Machine-learning estimates, not calculations

Formula & Theory & Remark & Work of separation [J/m²] \\
\hline
orthorhombic Cu$_{3}$Sn(001)/AlB2-type YbSi$_{2}$(11$\bar{2}$0) & ML-predicted r2SCAN+rVV10 & - & 1.37 \\
Td-WTe$_{2}$(001)/hexagonal Tm(10$\bar{1}$1) & ML-predicted r2SCAN+rVV10 & - & 2.02 \\
hexagonal Hf(0001)/α-B$_{6}$O(0001) & ML-predicted r2SCAN+rVV10 & this method failed a lab check: work of separation & 4.83 \\
Rh(001)/Al-terminated Ti$_{2}$AlN(0001) stack & ML-predicted r2SCAN+rVV10 & this method has passed no lab check, and failed one on pairs that react & 5.55 \\
cubic SrPd$_{2}$(110)/cubic Laves phase PrPt$_{2}$(110) & ML-predicted r2SCAN+rVV10 & - & 3.23 \\
orthorhombic CaTi$_{2}$O$_{4}$(021)/rhombohedral NaInS$_{2}$(10$\bar{1}$1) & ML-predicted r2SCAN+rVV10 & this method failed a lab check: work of separation & 2.11 \\
hexagonal WC(11$\bar{2}$0)/cubic TbHg(111) & ML-predicted r2SCAN+rVV10 & - & 3.38 \\
rhombohedral Bi(01$\bar{1}$2)/hexagonal MgTe(10$\bar{1}$0) & ML-predicted r2SCAN+rVV10 & this method failed a lab check: work of separation & 0.36 \\
Cu$_{3}$Au(111)/CaWO$_{4}$(001) stack & ML-predicted r2SCAN+rVV10 & this method failed a lab check: a work of adhesion's change between two substrates & 0.46 \\
fcc Al(111)/hexagonal LaZn$_{5}$(11$\bar{2}$1) & ML-predicted r2SCAN+rVV10 & - & 2.01 \\
cubic BaMoO$_{3}$(100)/orthorhombic SrCaSi(001) & ML-predicted r2SCAN+rVV10 & this method failed a lab check: work of separation & 2.32 \\
Pnma CoB(210) on F-43m ZnSe(100) & ML-predicted r2SCAN+rVV10 & this method failed a lab check: work of separation & 1.21 \\
TiAl(101)/Y$_{2}$SiO$_{5}$(001) stack & ML-predicted r2SCAN+rVV10 & this method failed a lab check: a work of adhesion's change between two substrates & 1.23 \\
Zn(0001)/CoSi$_{2}$(111) stack & ML-predicted r2SCAN+rVV10 & this method has passed no lab check, and failed one on pairs that react & 1.97 \\
trigonal IrGe$_{4}$(0001)/hexagonal K$_{3}$Bi(10$\bar{1}$0) & ML-predicted r2SCAN+rVV10 & this method failed a lab check: work of separation & 1.03 \\
tetragonal CoPt(001)/cubic TbHg(110) & ML-predicted r2SCAN+rVV10 & - & 3.74 \\
tetragonal SrS$_{2}$(100)/monoclinic As$_{2}$Te$_{3}$(001) & ML-predicted r2SCAN+rVV10 & - & 0.47 \\
A15 Nb$_{3}$Au(111)/wurtz-stannite Cu$_{2}$ZnSiS$_{4}$(010) & ML-predicted r2SCAN+rVV10 & this method failed a lab check: work of separation & 2.09 \\
orthorhombic Ti$_{3}$B$_{4}$(001)/fluorite-type PtIn$_{2}$(111) & ML-predicted r2SCAN+rVV10 & - & 2.19 \\
orthorhombic Sb$_{2}$S$_{3}$(100)/GaSe(0001) [P6$_{3}$/mmc] & ML-predicted r2SCAN+rVV10 & - & 0.2 \\
fcc Pt(111)/cubic Co$_{2}$MnSi(111) & ML-predicted r2SCAN+rVV10 & - & 4.84 \\
1T-PtTe$_{2}$(0001)/tetragonal HfO$_{2}$(101) & ML-predicted r2SCAN+rVV10 & this method failed a lab check: work of separation & 0.41 \\
Pm-3m Sr3SnO(110) on Ibam Ba2ZnSb2(010) & ML-predicted r2SCAN+rVV10 & this method failed a lab check: work of separation & 0.59 \\
CsCl-type HoHg(110)/rhombohedral RbTbSe$_{2}$(10$\bar{1}$4) & ML-predicted r2SCAN+rVV10 & this method failed a lab check: work of separation & 1.04 \\